formula  symmetry  case  method  remark  result
Nb-terminated NbB2(0001) covered by K(110)  -  -  ML-r2SCAN+rVV10  this method failed a lab check  work of separation W_sep 1.1 J m⁻²
SiO2(100) [P41212]/tetragonal TlInSe2(100) interface  -  -  ML-r2SCAN+rVV10  this method failed a lab check  work of separation W_sep 1.5 J m⁻²
orthorhombic SnV5MnZr2O12  Pmc21  -  ML-hybrid DFT (HSE06)  -  estimated VBM–CBM gap 2.0 eV
AlSb/In0.5625Al0.4375As on InP(001)  -  -  ML-HSE06 + SOC  this method failed a lab check  valence band lineup (AlSb measured from In0.5625Al0.4375As) 0.7 eV
Sn  I41/amd  dilute Mn solute  ML-DFT (r2SCAN)  -  impurity solution energy relative to its pure element 0.5 eV
Ga0.5P0.5O1.45N0.36–GaN interface  -  -  ML-r2SCAN with hybrid band edges  a learned potential made the glass; this method failed a lab check  ΔE_c (Ga0.5P0.5O1.45N0.36 minus GaN) 2.5 eV
I41/amd YSi2(001) on Immm Sr2PdO3(001)  -  -  ML-r2SCAN+rVV10 with HSE06 band edges  this method failed a lab check  electron barrier height 0.5 eV
Si2Se3  P21  -  ML-r2SCAN+rVV10  -  m_h* 1.7 mₑ
Mg3Be on amorphous HfO2  -  -  ML-DFT (r2SCAN)  a learned potential made the glass; this method failed a lab check  EWF 3.3 eV
triclinic Hg15Sr7MoSe  P1  -  ML-r2SCAN+rVV10  -  bulk modulus 39 GPa
amorphous SiO2/HfO2 with an oxide layer of 75% Pr and 25% Mo  -  -  ML-DFT (r2SCAN)  a learned potential made the glass; this method failed a lab check; the HfO2 is largely crystalline  shift in threshold voltage -0.48 V
YO3  Cmcm  (010) surface  ML-RPBE  -  OH adsorption energy (RPBE) 1.4 eV
wurtzite-stannite Cu2MgSiSe4(110) with a TiSi2(021) [Cmcm] overlayer  -  -  ML-r2SCAN+rVV10 with HSE06 band edges  this method failed a lab check  electron barrier height 1.1 eV
solid solution of lanthanum in platinum at a temperature of 600 K  -  -  ML-DFT (r2SCAN)  -  ΔG_seg at grain boundaries -1.4 eV
HoIn28Ir7Au14  R3m  -  ML-DFT (r2SCAN)  -  ħω_p 3.7 eV
monoclinic ThMg4N4  P2/c  (010) facet  ML-r2SCAN+rVV10  -  ionization energy 3.5 eV
triclinic ordered Sr2ScMnSe2.5S2.5  P1  -  ML-DFT (r2SCAN)  -  CBM effective mass 2.6 mₑ
Pt7Cu/AlN(10-10) stack  -  -  ML-r2SCAN with HSE06 band edges  this method failed a lab check  electron barrier height 3.4 eV
51.5Al2O3-21.2CaO-15.2SiO2-12.1SnO2 glass (mol%)  -  -  ML-r2SCAN+rVV10  a learned potential made the glass  per-atom formation energy -3.0 eV per atom
rhombohedral Mo7Gd7O30  R-3  -  ML-r2SCAN+U and HSE06  -  clamped-ion dielectric permittivity ε(∞) 4.9
57.7Nb2O5-22.5La2O3-19.8HfO2 glass (mol%)  -  -  ML-r2SCAN+rVV10  a learned potential made the glass  density 5.5 g cm⁻³
tetragonal CoCu4La4BaO13  P4/m  (110) facet  ML-DFT (r2SCAN)  -  work function Φ 3.9 eV
25.8B2O3-37.7SiO2-36.5CaO glass (mol%)  -  -  ML-r2SCAN+rVV10  a learned potential made the glass  density 2.5 g cm⁻³
cubic K2PdCl6(111)/eulytite-type Bi4Ge3O12(110) heterostructure  -  -  ML-r2SCAN+rVV10 with HSE06 band edges  -  valence band lineup (K2PdCl6 measured from Bi4Ge3O12) -0.6 eV
monoclinic RbAuSe2O8  C2/m  -  ML-DFT (r2SCAN)  -  CBM effective mass 2.4 mₑ
MnPd3Pt  Cmcm  (150) surface  ML-RPBE  -  CH3 adsorption energy (RPBE) 0.8 eV
tetragonal InPd5Se  P4/mmm  interstitial Se diffusion, path: the easiest  ML-r2SCAN on a learned potential's paths  -  E_mig 1.2 eV
tetragonal Rh2PtLa2  I4/mmm  -  ML-DFT (r2SCAN)  -  estimated VBM–CBM gap 0.0 eV
tetragonal Bi2Pu2Sr2S  I4/mmm  -  ML-r2SCAN+rVV10  -  ħω_p 1.0 eV
amorphous Sn69As23S8 oxide  -  -  ML-r2SCAN+rVV10  a learned potential made the glass  Young modulus 94 GPa
zinc blende Sn0.5Si0.5  -  (111) facet  an ML model of the study of adsorption in HSE06+D4 (starting from r2SCAN's structures)  -  adsorption energy E_ads of OH calculated using HSE06 with the D4 dispersion correction -1.2 eV
Zn2Si2As3P  C2  Se on P's site, in the growth that favours it most  ML-r2SCAN with HSE06 band edges  further charges may be stable  formation energy (E_F = E_g/2) 0.8 eV